ML-r2SCAN predicts that the scandium iridium antimonide Sc3IrSb3 [C2/m] has a Drude plasma frequency of 2.17 eV.

ML-r2SCAN gives Mg15Fe2Pt15W4 intermetallic [R-3] a Drude plasma frequency of 2.50 eV.

ML-r²SCAN+rVV10 gives Cr2GaGeTe6 [R3] a Drude plasma frequency of 1.44 eV.

ML-r2SCAN gives Mg3RuPd intermetallic [P-42_1m] a Drude plasma frequency of 3.48 eV.

ML-r2SCAN predicts that the samarium platinum germanide SmPt2Ge2 [P4/nmm] has a Drude plasma frequency of 4.85 eV.

ML-r2SCAN gives the barium zinc silicide Ba12ZnSi5 [Immm] a Drude plasma frequency of 1.04 eV.

ML-r2SCAN predicts that Sr14Ga34Ir2Pt7 intermetallic [Fmmm] has a Drude plasma frequency of 2.54 eV.

ML-r2SCAN predicts that the tantalum tungsten germanide Ta6W5Ge [Pmm2] has a Drude plasma frequency of 4.03 eV.